Machine-learning estimates for known or invented materials:

## lead uranate (PbUO₄) (Pbcm), sulfur atom occupying an oxygen lattice site, under the most favorable growth conditions for the defect
ML-r²SCAN with HSE06 band edges results
remark: further charges may be stable
defect formation energy at mid-gap: 2.37 eV